Estimates, from a fitted model

# ML-estimated formation enthalpy [eV atom⁻¹]; ML-estimated Debye temperature [K]; ML-estimated bulk modulus [GPa]
Cr0.11Re0.89O2: -1.67 480 250
Cu$_{51}$C$_{14}$: 0.32 350 140
Rb2Te5: -0.56 140 15
ScK$_{6}$O$_{4}$Cl (P6$_{3}$mc, hexagonal): -2.07 310 35
Nb$_{2}$Ca$_{2}$S$_{7}$: -1.50 310 54
AgH: 0.19 230 55
Zr$_{3}$NBi: -1.11 260 130
Rh$_{15}$Ru$_{2}$N$_{15}$: 0.04 440 290